Surrogate-model predictions for possibly hypothetical materials (not simulated directly).

We ran ML-DFT (r2SCAN) on amorphous Zr49Hf26Si25 oxide (remark: a learned potential made the glass) and found that its zero-frequency dielectric constant is 16. We ran ML-DFT (r2SCAN) on melt-quenched amorphous In2O3-SnO2-SiO2 (36 mol% SnO2 and 20.1 mol% SiO2, balance In2O3) (remark: a learned potential made the glass) and found that its zero-frequency dielectric constant is 14. When melt-quenched amorphous Al2O3-HfO2-Ta2O5 (26.9 mol% Al2O3 and 22.4 mol% Ta2O5, balance HfO2) is calculated with ML-DFT (r2SCAN) (remark: a learned potential made the glass), the zero-frequency dielectric constant is 15. When amorphous As23Ga9Ge7Se61 is calculated with ML-DFT (r2SCAN) (remark: a learned potential made the glass), the zero-frequency dielectric constant is 11. When melt-quenched amorphous Si0.63B0.37O0.71N0.74 is calculated with ML-DFT (r2SCAN) (remark: a learned potential made the glass), the zero-frequency dielectric constant is 5.4. When melt-quenched amorphous Ag42Sb29Si29 is calculated with ML-DFT (r2SCAN) (remark: a learned potential made the glass), the zero-frequency dielectric constant is 25. When melt-quenched amorphous In0.67Sn0.19Ga0.14O1.595 is calculated with ML-DFT (r2SCAN) (remark: a learned potential made the glass), the zero-frequency dielectric constant is 15. We ran ML-DFT (r2SCAN) on amorphous Al45Mg40Si15 oxide (remark: a learned potential made the glass) and found that its zero-frequency dielectric constant is 8.